Neural-network predictions for known or invented materials:

When In0.5Al0.25Ga0.25As/In0.6875Al0.0625Ga0.25As0.375P0.625 on GaAs(001) is calculated with ML-HSE06+SOC (remark: this method failed a lab check), the conduction band discontinuity ΔE<sub>c</sub> (positive if higher in In<sub>0.6875</sub>Al<sub>0.0625</sub>Ga<sub>0.25</sub>As<sub>0.375</sub>P<sub>0.625</sub>) is -0.01 eV.
We ran ML-HSE06+SOC on In0.9375Ga0.0625As/Al0.5Ga0.5As0.5Sb0.5 on InP(001) (remark: this method failed a lab check) and found that its conduction band discontinuity ΔE<sub>c</sub> (positive if higher in Al<sub>0.5</sub>Ga<sub>0.5</sub>As<sub>0.5</sub>Sb<sub>0.5</sub>) is 1.14 eV.